Rough figures, taken from calculations and perturbed at random.

Modelling NiF2 (100) [P4_2/mnm] deposited on RbBr (100) [Fm-3m] with approximate r2SCAN+rVV10 with HSE06 band edges, one finds that the valence band step from RbBr to NiF2 is -1.22 eV.
For InP (110) [F-43m] deposited on TeO3 (11-20) [R-3c], the valence band step from TeO3 to InP expected from approximate r2SCAN+rVV10 with HSE06 band edges is about 2.2 eV.
What does approximate r2SCAN+rVV10 with HSE06 band edges give for the valence band step from ScAlN2 to Ge of Fd-3m Ge(110) on Pmc21 ScAlN2(110) [wurtzite (10-10)]? 2.85 eV.
The approximate r2SCAN+rVV10 with HSE06 band edges prediction for the valence band step from HfSe3 to BaTe of BaTe (100) [Fm-3m] deposited on HfSe3 (001) [P2_1/m] is 0.85 eV.
At the approximate r2SCAN+rVV10 with HSE06 band edges level, the valence band step from LuVO4 to KPrS2 for KPrS2 (0001) [R-3m] deposited on LuVO4 (100) [I4_1/amd] (remark: 4f levels left out) is about 3.30 eV.
As for P-3m1 Sm2O2S(0001) on P21/c La2SiO5(100) (remark: 4f levels left out), the valence band step from La2SiO5 to Sm2O2S with approximate r2SCAN+rVV10 with HSE06 band edges comes out at about 0.6 eV.
We consider CdS (110) [F-43m] deposited on ThOS (001) [P4/nmm], for which the approximate r2SCAN+rVV10 with HSE06 band edges valence band step from ThOS to CdS is about 0.13 eV.
The value we adopt for the approximate r2SCAN+rVV10 with HSE06 band edges valence band step from MgF2 to AlInN2 of AlInN2 (110) [Pmc2_1] [wurtzite (10-10)] deposited on MgF2 (101) [P4_2/mnm] is about 3.97 eV.
Q: What is the approximate r2SCAN+rVV10 with HSE06 band edges valence band step from GdInO3 to NbRuSb for F-43m NbRuSb(100) on P63cm GdInO3(10-10) (remark: 4f levels left out)? A: about 1.6 eV.
With exchange and correlation described by approximate r2SCAN+rVV10 with HSE06 band edges, the valence band step from ZnSe to TiO2 for P42/mnm TiO2(100) on F-43m ZnSe(100) is -2.8 eV.
Estimated valence band step from Ag2MoO4 to GaN for GaN (110) [F-43m] deposited on Ag2MoO4 (110) [Fd-3m] (approximate r2SCAN+rVV10 with HSE06 band edges): about -0.57 eV.
